Estimates, from a fitted model

# ML-estimated formation energy [eV/atom]; ML-estimated bulk modulus K [GPa]; ML-estimated volume per atom [Å³]
Br6SrW: -1.3 16.9 31.2
SmIO: -3.0 38.2 24.8
Fe0.58Cr1.42S3: -0.73 82 17.84
SmCo0.9Fe0.1O2.982: -2.6 182 10.76
CaTiBr6: -1.7 14.5 31.3
HfBiCo6P3: -0.58 184 12.93
IrAs (Pnma): -0.33 201 15.71
GdHg2Cl5: -1.6 26.0 26.8
Zn2YSbO6: -2.4 161 11.95
RbMnSn2Cl7: -1.4 19.9 27.7
BBa: -0.17 24.2 30.0
WO2(NO3)2 (P2_1/c): -0.78 19.1 13.58
K2PdBr6: -1.1 16.2 30.1
FeRh2 (I4/mmm): -0.07 218 13.49
ZrBr4: -1.6 10.6 33.3
Cu3RhO3: -0.71 128 11.71